Compound & Space group & Functional & Estimated energy band gap [eV] \\
\hline
TaIn$_{3}$Ag$_{2}$As$_{4}$O$_{18}$ & Pnma & ML-r2SCAN+rVV10 & 1.92 \\